Task: estimate the ML-HSE06 result for C9H10Hf2O5 (P-1).
Answer: predicted VBM–CBM gap 4.6 eV

Q: What does ML-GW (G0W0 from r²SCAN) give for ScAl(OH)₂Br₄ (Imma)?
A: The predicted VBM–CBM gap is 5.7 eV.

Q: What does ML-GW (G0W0 from r²SCAN) give for SnO2(N2O4) (Pca21)?
A: The predicted VBM–CBM gap is 5.5 eV.

Q: What does ML-HSE06 give for the strontium bismuth selenide Sr₃BiSe₄ (I4/mmm)?
A: The predicted VBM–CBM gap is 0.0 eV.

Q: What does ML-DD-RSH-CAM with spin-orbit coupling give for the strontium niobium tungsten oxide Sr₄Nb₂WO₁₂ (P3̄m1)?
A: The predicted VBM–CBM gap is 5.1 eV.

Task: estimate the ML model of an optimally tuned hybrid with spin-orbit coupling result for the magnesium zinc oxide MgZn₂O₃ (P3m1).
Answer: predicted VBM–CBM gap 4.1 eV

Q: What does ML-HSE06 give for Ra₈Ca₂Zr₅Sn₅O₃₀ (P6̄c2)?
A: The predicted VBM–CBM gap is 4.7 eV.

Q: What does ML-HSE06 give for SnB₄Se₇ (Pmn2₁)?
A: The predicted VBM–CBM gap is 2.5 eV.